Machine-learning estimates for possibly hypothetical materials:

Formula & Symmetry & Case & Theory & Remark & Result \\
\hline
Ag4Mn3PdO6 & C2/m & - & ML-r2SCAN, quasi-harmonic to first order & - & average linear CTE at room temperature (r2SCAN) 8 10⁻⁶/K \\
Fm-3m YN(100) on P2/c ScNbO4(110) & - & - & ML-r2SCAN+rVV10 & this method failed a lab check & work of separation 1.3 J/m2 \\
Tl(0001) on Sr-terminated SrVO3(001) & - & - & ML-r2SCAN+rVV10 & this method failed a lab check & work of separation 0.6 J/m2 \\
VPd12Ag3 & P4/mmm & - & ML-DFT-PBEsol & - & modulus of elasticity in shear 56 GPa \\
monoclinic BaBiO3(001)/cubic PtP2(100) interface & - & - & ML-r2SCAN+rVV10 & this method failed a lab check & work of separation 1.7 J/m2 \\
CaAlNi8Ge7 & I-42m & - & ML-DFT-r2SCAN & - & bulk modulus 139 GPa \\
MgHfTe3 & I4/mcm, no. 140 & - & ML-DFT-HSE06 & - & estimated band gap E_g 0.4 eV \\
amorphous La0.7Ti0.3Te1.41N0.16/GaN & - & - & ML-r2SCAN with hybrid band edges & a learned potential made the glass; this method failed a lab check & ΔE_c (La0.7Ti0.3Te1.41N0.16 minus GaN) 0.9 eV \\
silicon aluminum oxynitride glass (Al/(Si+Al) = 0.46, N/(N+O) = 0.11) & - & - & ML-DFT-r2SCAN & a learned potential made the glass & estimated bandgap with tail states 3.9 eV \\
CeZr2Pb(100) slab & Cmcm, no. 63 & - & an ML model of the study of adsorption in HSE06+D4 (starting from r2SCAN's structures) & - & energy of adsorption of CO from the D4-corrected HSE06 hybrid functional -3.4 eV \\
amorphous Ge28Se47Te25 & - & - & ML-r2SCAN+rVV10 & a learned potential made the glass & material density 4.6 g/cc \\
Ca2ReO4(AsO4) & C2, no. 5 & migration of the arsenic vacancy, ion charge: 3, path: the easiest & ML-r2SCAN on a learned potential's paths & - & migration barrier 1.8 eV \\